Estimated by a model fitted to DFT

- C2/m Ta2Te3(20-1) on R-3m RbYS2(0001): ML-r²SCAN+rVV10 (remark: this method failed a lab check: work of separation) work of separation 0.28 J/m²
- Pd₃Sn(100) on a FePt(001) substrate: ML-r²SCAN+rVV10 work of separation 4.87 J/m²
- I4/mmm NbGa3(001) on Fm-3m CaS(100): ML-r²SCAN+rVV10 (remark: this method failed a lab check: work of separation) work of separation 0.73 J/m²
- BeTe(111)A on a Te₂O₅(100) substrate: ML-r²SCAN+rVV10 work of separation 1.57 J/m²
- LiGa(110) on a CaS(100) substrate: ML-r²SCAN+rVV10 (remark: this method failed a lab check: work of separation) work of separation 0.52 J/m²
- PdGe(011) on a Ta₂O₅(100) substrate: ML-r²SCAN+rVV10 (remark: this method failed a lab check: work of separation) work of separation 0.69 J/m²
- MgPd(110) on a NiS(11-20) substrate: ML-r²SCAN+rVV10 work of separation 1.84 J/m²
- Ir₄Si₅(001) on a LiGa(100) substrate: ML-r²SCAN+rVV10 work of separation 2.34 J/m²